Surrogate-model predictions for real and hypothetical materials (not calculations).

Calculations on Ca3Ta3Ag3Te4S8 (P-1) with ML-r²SCAN+rVV10 and r²SCAN yield an ωLO,max of 431 cm^-1.
With ML-r²SCAN, we obtain for YVO4 (P2/c) an ωLO,max of 915 cm^-1.
With ML-r²SCAN and HSE06, we obtain for Ba6MgSi6Pd3O22 (P-1) an ωLO,max of 1117 cm^-1.
Calculations on AgGe23O47 (Pm) with ML-r²SCAN yield an ωLO,max of 865 cm^-1.
With ML-r²SCAN, we obtain for MgZnGeO4 (P4122) an ωLO,max of 744 cm^-1.
With ML-r²SCAN, we obtain for KCaClF2 (P3) an ωLO,max of 447 cm^-1.
Calculations on Na4MgSi2Se6 (C2) with ML-r²SCAN yield an ωLO,max of 491 cm^-1.
Calculations on ZnBe3Te4 (P-4m2) with ML-r²SCAN and r²SCAN+rVV10 yield an ωLO,max of 510 cm^-1.
Calculations on Y3AlCrS7 (P63) with ML-r²SCAN and HSE06 yield an ωLO,max of 495 cm^-1.
Calculations on antifluorite Na2O with ML-r²SCAN and r²SCAN+rVV10 yield an ωLO,max of 451 cm^-1.
With ML-r²SCAN, we obtain for Sm4HfGaP2S12 (P222) an ωLO,max of 525 cm^-1.
Calculations on Mg2InVN4 (P-1) with ML-r²SCAN yield an ωLO,max of 881 cm^-1.
Calculations on Sc3AsO6 (R-3) with ML-r²SCAN+U and HSE06 yield an ωLO,max of 731 cm^-1.
With ML-r²SCAN and r²SCAN+rVV10, we obtain for Tl3BiBr6 (P21/c) an ωLO,max of 166 cm^-1.
Calculations on LiBeGaO3 (P-1) with ML-r²SCAN yield an ωLO,max of 992 cm^-1.
With ML-r²SCAN and r²SCAN+rVV10, we obtain for CsYCdSe3 (Cmcm) an ωLO,max of 228 cm^-1.
With ML-r²SCAN, we obtain for ZnWSiN4 (P-1) an ωLO,max of 1113 cm^-1.
With ML-r²SCAN+rVV10 and r²SCAN, we obtain for Mn2ZrS4 (P4122) an ωLO,max of 366 cm^-1.
With ML-r²SCAN+rVV10 and PBEsol+U, we obtain for HgCaMnTe3 (Cmcm) an ωLO,max of 210 cm^-1.
With ML-r²SCAN, we obtain for Ta12WO33 (C2) an ωLO,max of 1021 cm^-1.
Calculations on K5Ac2Cu4O8 (C2/m) with ML-r²SCAN+U and HSE06 yield an ωLO,max of 691 cm^-1.
Calculations on Sr2CuSi2O7 (P-421m) with ML-r²SCAN and HSE06 yield an ωLO,max of 1079 cm^-1.
Calculations on TlCuS (Cmcm) with ML-r²SCAN+rVV10 and r²SCAN yield an ωLO,max of 342 cm^-1.
Calculations on Cs2GeAs2 (Pmc21) with ML-r²SCAN+rVV10 and r²SCAN yield an ωLO,max of 292 cm^-1.